A fitted model's guesses for known or invented materials.

compound & symmetry & functional & remark & estimated energy band gap [eV] \\
\hline
Hf3In2Sb & Pbcm & ML-r²SCAN & - & 0.0 \\
Li$_2$Ni$_2$Si$_2$O$_7$ & C2/m & ML-r2SCAN+U & - & 4.0 \\
LaSb3(PO4)6 & Pc & ML-r²SCAN & - & 3.9 \\
Sn5Pt6In & Immm & ML-r²SCAN & - & 0.0 \\
Mo$_3$Co$_2$La$_3$ & P2/m & ML-r²SCAN & - & 0.0 \\
Ge5OTe4 & P-3 & ML-r²SCAN & - & 0.3 \\
Y$_2$CuGa & Amm2 & ML-r2SCAN+rVV10 & - & 0.0 \\
Ta2SeS3 & P-6m2 & ML-r2SCAN+rVV10 & - & 0.0 \\
Ca$_5$Ag$_4$Ga & P4/mmm & ML-r²SCAN & - & 0.0 \\
Pu7Hf7NiMo8O46 & R3 & ML-r2SCAN+U & - & 0.7 \\
Sc$_3$PtRh & Pnma & ML-r²SCAN & - & 0.0 \\
Ba$_2$PtAs$_2$ & C2/m & ML-r²SCAN & - & 0.0 \\
Sr$_6$V$_9$Cu$_4$Ni$_3$O$_{35}$ & Cmc2$_1$ & ML-r2SCAN+U & - & 1.2 \\
IrMoRuRh & Pmmm & ML-r²SCAN & - & 0.0 \\
Hg2CdTeS2 & Cmc21 & ML-r2SCAN+rVV10 & - & 0.3 \\
Hf$_4$Zr$_6$Ga$_3$Sb$_3$ & P-62m & ML-r²SCAN & - & 0.0 \\
Sc$_3$Se$_3$S & C2/m & ML-r2SCAN+rVV10 & - & 0.0 \\
Ni(Ga$_2$H$_3$N)$_2$Br$_2$·4H$_2$O & P2$_1$/c & ML-r2SCAN+rVV10 & - & 2.7 \\
Sc2SnSe4 & Cmcm & ML-r²SCAN & - & 0.7 \\
Sm$_2$Fe$_7$B$_3$ & P6/mmm & ML-r²SCAN & 4f levels left out & 0.0 \\
Ba2PdNi3Al4 & P-4m2 & ML-r²SCAN & - & 0.0 \\
Mo$_4$Si & Pmmn & ML-r²SCAN & - & 0.0 \\
PtTi$_4$S$_8$ & C2/m & ML-r²SCAN & - & 0.0 \\
V$_{10}$In$_6$C & P-31m & ML-r²SCAN & - & 0.0 \\